A fitted model's guesses for materials that may not exist

[ML-RPBE] Ba2Na3Ge7Ru2Au(10-1) surface (Cm): H adsorption energy (RPBE) = -0.22 eV
[ML-RPBE] titanium tantalum oxide (TiTaO4) (I4_1md), (100) slab: H adsorption energy (RPBE) = 0.35 eV
[ML-RPBE] scandium zirconium nitride (Sc4ZrN2) (P3m1), (11-20) slab: S adsorption energy (RPBE) = -3.69 eV
[ML-RPBE] Ta3Cu2MnAl6 intermetallic (I4/mmm), (116) slab: H adsorption energy (RPBE) = -0.63 eV
[an ML model of the study of adsorption in HSE06+D4 (starting from r2SCAN+rVV10's structures)] CaPdAl2 (Cmcm), (111) surface: energy of adsorption of CO from the D4-corrected HSE06 hybrid functional = -1.20 eV
[ML-RPBE] RbMg2Ge2 (I4/mmm), (107) surface: N adsorption energy (RPBE) = 0.44 eV
[an ML model of the study of adsorption in HSE06 (starting from r2SCAN's structures)] La9Ge5Te6Ir(100) surface (Amm2): HSE06 adsorption energy of CO = -1.46 eV
[ML-RPBE] Y6CTe3Se2 (C2/m), (100) surface: N adsorption energy (RPBE) = -1.10 eV
[an ML model of the study of adsorption in HSE06 (starting from r2SCAN+rVV10's structures)] thorium titanium oxide (Th2TiO6) (Pbcn), (311) slab: S adsorption energy (HSE06) = 0.32 eV
[ML-DFT-r2SCAN] Ga9Ge2SiHgAs5(100) surface (C2): meta-GGA (r2SCAN) adsorption energy for *H = -0.13 eV
[an ML model of the study of adsorption in HSE06+D4 (starting from r2SCAN's structures)] barium bismuth silver telluride (BaBiAgTe3) (Cmcm), (100) slab: energy of adsorption of CO from the D4-corrected HSE06 hybrid functional = -0.41 eV
[ML-DFT-r2SCAN] iridium silicide (Ir5Si3) (P6_3/mcm), (10-10) slab: meta-GGA (r2SCAN) adsorption energy for *F = -0.87 eV
[ML-RPBE] InGeAsO6 (P312), (0001) surface: N adsorption energy (RPBE) = 3.15 eV
[an ML model of the study of adsorption in HSE06+D4 (starting from r2SCAN's structures)] YCu2Ge (Cmcm), (131) surface: ΔE_O* (HSE06+D4) = -1.43 eV
[ML-RPBE] MnIn4 (Im-3m), (211) surface: O adsorption energy (RPBE) = -0.08 eV
[ML-RPBE] Gd4Al6Cu5Ag2Pt7(10-12) surface (P6_3/mmc): H adsorption energy (RPBE) = -0.41 eV